Machine-learning estimates for real and hypothetical materials (not calculations).

Task: estimate the ML-HSE06 with spin–orbit coupling result for AlAs0.375Sb0.625/InP on ZnS0.0625Te0.9375(001) (remark: this method failed a lab check).
Answer: valence-band edge of the first layer above that of the second layer 0.4 eV

Task: estimate the ML-RPBE result for a Pa2CCl(101) slab in Cmcm, no. 63.
Answer: RPBE adsorption energy of CO -1.9 eV

Q: What does ML-DFT-r2SCAN give for an YbRu2Si2(110) slab in I4/mmm, no. 139?
A: The E_surf is 1.9 J/m2.

Q: What does ML-DFT-r2SCAN give for Li2ZnF4 in I4/mmm, no. 139?
A: The predicted energy gap is 5.3 eV.

Q: What does ML-DFT-r2SCAN give for a La4Mn3GeSi4B12(021) slab in C222, no. 21?
A: The E_surf is 1.5 J/m2.

Task: estimate the ML-DFT-r2SCAN result for Li3InH6 in P2_1/c, no. 14.
Answer: predicted energy gap 3.1 eV

Q: What does ML-DFT-r2SCAN give for RbLi2Mg2F7 in P4, no. 75?
A: The effective mass of a hole (m*_h) is 11 m_0.

Task: estimate the ML model of a dielectric-dependent hybrid with spin–orbit coupling result for the PbSn0.75Hf0.25O3–KNb0.25Ta0.75O3 heterointerface on a (001) Sr0.5Pb0.5Zr0.5Sn0.5O3 substrate (remark: this method failed a lab check).
Answer: conduction-band edge of the second layer above that of the first layer -0.8 eV

Q: What does ML-r2SCAN+rVV10 give for La3CuGeSe7 in P6_3, no. 173?
A: The compression modulus is 59 GPa.

Q: What does ML-r2SCAN+rVV10 give for a dilute solid solution of tin in α-gallium?
A: The solution energy E_sol (elemental solute reference) is 0.6 eV.

Q: What does ML-DFT-HSE06 give for La_Hg in Ag2HgGeS4 in Pc, no. 7 (remark: further charges may be stable)?
A: The (+/0) level relative to the valence band maximum is 1.5 eV.

Task: estimate the ML-DFT-r2SCAN result for ScHf2Ru3 in P4/mmm, no. 123.
Answer: modulus of rigidity (G) 97 GPa

Task: estimate the ML-DFT-r2SCAN result for K3RbLiH5 in P2_1/m, no. 11.
Answer: electron effective mass 0.7 m_0

Q: What does ML-r2SCAN+rVV10 give for Ac3TiO8 in P2/c, no. 13?
A: The modulus of rigidity (G) is 41 GPa.

Task: estimate the ML-DFT-r2SCAN result for Mg4TiN5 in C2/m, no. 12.
Answer: resistivity ρ at 300 K 62 μΩ·cm

Q: What does ML-DFT-r2SCAN give for crystalline Ti3ZrN4 on amorphous SiO2 (remark: a learned potential made the glass)?
A: The unrelaxed work of adhesion is 0.9 J/m2.